Ru2Bi3Ni10Zn5O30 in P1 (calculated at 300 K) was studied in ML-r2SCAN+U, where its phonon thermal conductivity of the isotopically pure crystal equals 4.4 W/(m K).

Within ML-r²SCAN, RbBS3 in P21/c (calculated at 300 K) is found to have a phonon thermal conductivity of the isotopically pure crystal of 0.89 W/(m K).

Within ML-r2SCAN+U, YIn2WO8 in Cmmm (at 300 K) is found to have a phonon thermal conductivity of the isotopically pure crystal of 7.3 W/(m K).

Within ML-r²SCAN, Ba2Ge5N8 in Pmn21 (temperature: 300) is found to have an average lattice thermal conductivity κ_L at 300 K without isotope scattering (Boltzmann transport equation, r2SCAN) of 4.7 W/(m K).

Within ML-r²SCAN, BaMg4Zr5WN12 in R-3m (at 300 K) is found to have a phonon thermal conductivity of the isotopically pure crystal of 6.5 W/(m K).

Zn2GeS4 in Pmn21 was studied in ML-r2SCAN+rVV10, where its average lattice thermal conductivity κ_L at 300 K without isotope scattering (Boltzmann transport equation, r2SCAN) equals 10.5 W/(m K).

Within ML-r2SCAN+rVV10, CaAs2O6 in P-31m is found to have an average lattice thermal conductivity κ_L at 300 K without isotope scattering (Boltzmann transport equation, r2SCAN) of 18.3 W/(m K).

Within ML-r²SCAN, ScAg2Zn2(AsO4)3 in I41/acd (temperature: 300) is found to have an average lattice thermal conductivity κ_L at 300 K without isotope scattering (Boltzmann transport equation, r2SCAN) of 1.77 W/(m K).

Ga2Ag2Te3Se in C2 (calculated at 300 K) was studied in ML-r2SCAN+rVV10, where its phonon thermal conductivity of the isotopically pure crystal equals 0.99 W/(m K).

Within ML-r²SCAN, Li15ZnSb3PdO18 in C2/c (calculated at 300 K) is found to have a phonon thermal conductivity of the isotopically pure crystal of 3.5 W/(m K).

Ba9Pt3Se2S5 in C2/c (at 300 K) was studied in ML-r2SCAN+rVV10, where its phonon thermal conductivity of the isotopically pure crystal equals 1.97 W/(m K).

Bi4CuRh4SiIn3Te3Se8 in R3 (temperature: 300) was studied in ML-r2SCAN+rVV10, where its average lattice thermal conductivity κ_L at 300 K without isotope scattering (Boltzmann transport equation, r2SCAN) equals 1.67 W/(m K).

Within ML-r²SCAN, GeSiS4 in I-4 (calculated at 300 K) is found to have a phonon thermal conductivity of the isotopically pure crystal of 9.5 W/(m K).

ZrBe4N4 in I422 was studied in ML-r²SCAN, where its average lattice thermal conductivity κ_L at 300 K without isotope scattering (Boltzmann transport equation, r2SCAN) equals 13.6 W/(m K).

Within ML-r²SCAN, MnBiSe2Cl in Pnma (calculated at 300 K) is found to have a phonon thermal conductivity of the isotopically pure crystal of 1.07 W/(m K).

ThAs8O18 in C2/c was studied in ML-r²SCAN, where its average lattice thermal conductivity κ_L at 300 K without isotope scattering (Boltzmann transport equation, r2SCAN) equals 1.88 W/(m K).

Within ML-r2SCAN+rVV10, InZn2PS2 in P3m1 (temperature: 300) is found to have an average lattice thermal conductivity κ_L at 300 K without isotope scattering (Boltzmann transport equation, r2SCAN) of 19.7 W/(m K).

Within ML-r²SCAN, VKOF3 in C2/m (calculated at 300 K) is found to have a phonon thermal conductivity of the isotopically pure crystal of 1.46 W/(m K).

Pb5Bi2Te8 in P31 (at 300 K) was studied in ML-r2SCAN+rVV10, where its phonon thermal conductivity of the isotopically pure crystal equals 0.65 W/(m K).

MnSnP2O8 in P21/m (calculated at 300 K) was studied in ML-r²SCAN, where its phonon thermal conductivity of the isotopically pure crystal equals 5.1 W/(m K).

Ca2GaN2Cl in Pnma (at 300 K) was studied in ML-r²SCAN, where its phonon thermal conductivity of the isotopically pure crystal equals 4.1 W/(m K).

Within ML-r2SCAN+rVV10, ZnSc2Se4 in P-3m1 is found to have an average lattice thermal conductivity κ_L at 300 K without isotope scattering (Boltzmann transport equation, r2SCAN) of 4.2 W/(m K).

Zn3As2O8 in C2/c (calculated at 300 K) was studied in ML-r²SCAN, where its phonon thermal conductivity of the isotopically pure crystal equals 2.37 W/(m K).

Si16O31 in P312 was studied in ML-r2SCAN+rVV10, where its average lattice thermal conductivity κ_L at 300 K without isotope scattering (Boltzmann transport equation, r2SCAN) equals 5.8 W/(m K).

Ba2YbGa2O6Br in P21/m (calculated at 300 K) was studied in ML-r²SCAN, where its phonon thermal conductivity of the isotopically pure crystal equals 1.80 W/(m K).

β-U2Na2O7 (calculated at 300 K) was studied in ML-r²SCAN, where its phonon thermal conductivity of the isotopically pure crystal equals 2.26 W/(m K).

Zn3GeN3 in R-3 was studied in ML-r²SCAN, where its average lattice thermal conductivity κ_L at 300 K without isotope scattering (Boltzmann transport equation, r2SCAN) equals 3.06 W/(m K).

Within ML-r2SCAN+rVV10, HfHg6Ba6S14 in I4/mcm (calculated at 300 K) is found to have a phonon thermal conductivity of the isotopically pure crystal of 0.65 W/(m K).

Within ML-r2SCAN+rVV10, CuAsSe2 in Pnma (temperature: 300) is found to have an average lattice thermal conductivity κ_L at 300 K without isotope scattering (Boltzmann transport equation, r2SCAN) of 1.62 W/(m K).

Within ML-r²SCAN, Mg2CuAs2O8 in P21/c (calculated at 300 K) is found to have a phonon thermal conductivity of the isotopically pure crystal of 8.5 W/(m K).

V2Ca2SbAsO12 in P-31c (calculated at 300 K) was studied in ML-r²SCAN, where its phonon thermal conductivity of the isotopically pure crystal equals 4.9 W/(m K).

KRbNi2Br3F3 in R-3m (at 300 K) was studied in ML-r2SCAN+U, where its phonon thermal conductivity of the isotopically pure crystal equals 1.64 W/(m K).